Surrogate-model predictions

tetragonal molybdenum dioxide (100)/titanium(III) oxide (01-12) | surrogate r²SCAN+rVV10 | separation work: 2.68 J/m2
NdMg2 (100)/potassium magnesium fluoride (100) | surrogate r²SCAN+rVV10 (remark: this method failed a lab check: work of separation) | separation work: 0.82 J/m2
nickel monoaluminide (111)/neodymium (0001) | surrogate r²SCAN+rVV10 | separation work: 3.21 J/m2
Sb2TeSe2 (0001)/Ba2ZnSb2 (110) | surrogate r²SCAN+rVV10 | separation work: 0.39 J/m2